Estimates from a network trained on simulations for possibly hypothetical materials (not calculations):

Ca2Te3 (space group C2) by ML-DFT-r2SCAN => modulus of rigidity (G) 15.6 GPa
MgNiBeSn (space group F-43m, No. 216) by ML-DFT-r2SCAN => modulus of rigidity (G) 33.4 GPa
ScTaRu2 (space group Pmma, No. 51) by ML-DFT-r2SCAN => modulus of rigidity (G) 105 GPa
Y5Si4 (space group Cmce, No. 64) by ML-DFT-r2SCAN => modulus of rigidity (G) 45.0 GPa
AlPSe3 (space group C2/m) by ML-r2SCAN+D4 => modulus of rigidity (G) 12.9 GPa
Zr5B3 (space group P-3m1) by ML-DFT-r2SCAN => modulus of rigidity (G) 63 GPa
Nb7PO20 (space group Immm, No. 71) by ML-DFT-PBEsol => modulus of rigidity (G) 74 GPa
La4Bi3N (space group P4_2/mmc, No. 131) by ML-DFT-r2SCAN => modulus of rigidity (G) 24.4 GPa
VRh3Ge2 (space group Imma, No. 74) by ML-DFT-r2SCAN => modulus of rigidity (G) 88 GPa
Na4W5S20 (space group P1) by ML-r2SCAN+rVV10 => modulus of rigidity (G) 12.0 GPa
Mn2Fe2CoNiC (space group Amm2) by ML-DFT-r2SCAN => modulus of rigidity (G) 83 GPa
Mn2Ga2Al2Te7Se (space group Pm, No. 6) by ML-r2SCAN+rVV10 => modulus of rigidity (G) 16.4 GPa